ML-r2SCAN predicts that La2Au5Al in R-3m, no. 166 has a V/N of 22.5 Å3/atom.

ML-r2SCAN predicts that CaRh4Fe2 in P4_2/mnm, no. 136 has an interband contribution to ε2 at 1.5 eV of 40.3.

ML-r2SCAN predicts that SrRhSn in C2/m, no. 12 has a θD of 220 K.

ML-r2SCAN+rVV10 predicts that MgI2 (magnesium diiodide) in P-3m1, no. 164 (for T = 300 K) has a lattice thermal diffusivity of 2.21 mm²/s.

ML-r2SCAN gives RbBH4 (rubidium tetrahydroborate) in P4_2/nmc, no. 137 a band-gap shift per unit pressure of -32 meV/GPa.

ML-r2SCAN gives LiCuCdGeS4 in I-4, no. 82 an αe of 0.49.

ML-r2SCAN gives Mn4SiC2 in R-3m, no. 166 a lowest plasmon energy of 14.0 eV.

ML-r2SCAN gives CeSbOTe2 in Pnnm, no. 58 a N(EF) with SOC of 0.566 per eV per atom.

ML-r2SCAN predicts that MgZr8Mn2Pt4S24 in Pmm2, no. 25 has a lowest plasmon energy of 20.2 eV.

ML-r2SCAN gives Ni5Zn2Si in I4/mmm a C_abs/V of a small sphere in water (700–1350 nm) of 4.38 μm²/μm³.

ML-r2SCAN gives SrIrGaAl2 in Fmmm an rms Fermi velocity ⟨v_F²⟩^(1/2) of 4.91 ×10⁵ m/s.

ML-r2SCAN predicts that Y3GaC4 in Immm, no. 71 has a reflectivity for light of wavelength 650 nm of 44.2 %.